Estimates, from a fitted model

# ML-estimated band gap [electronvolts]; ML-estimated melting temperature [K]; ML-estimated hardness [GPa]; ML-estimated bulk modulus B [GPa]; ML-estimated formation energy [eV/atom]
Lu0.57Al0.43VO4 | 3.3 1688 9 147 -3.0
Na4Fe2S5 [C2/c] | 1.3 997 1.5 30.2 -1.0
Na0.5Cu0.5In5S8 | 1.8 1198 2.4 59 -0.75
YbFeO4 | 1.7 1546 9 154 -2.3
In0.3Sb1.7Te3 | 0.34 804 0.64 37.5 -0.16
Y0.4Sc0.6N [Fm-3m] | 1.3 2921 18 199 -2.1
SmN(SbO4)2 | 3.3 1253 4.8 90 -1.8
Mg1.07V0.0194Ga1.9206O4 | 5.1 2110 12 183 -2.6
Cd0.5Hg0.5Te | 0.38 1056 0.49 39.4 -0.32
Ba2.1Ca0.9ClInS4 | 3.4 1533 2.4 44.5 -2.1
Eu0.98Sr0.02H2 | 1.8 1112 2.9 39.3 -0.69
Gd0.9Ho0.1H2NO5 [P21] | 4.9 862 1.8 56 -1.6
Cd3As1.6P0.4 | 0.12 1034 1.7 58 -0.15
Sn0.93Co0.07O2 | 3.6 1989 12 212 -1.9
Ba3NdS6 | 2.3 1665 2.3 46.2 -2.1
BaB12(K5O12)2 | 5.4 1177 3.3 36.0 -2.6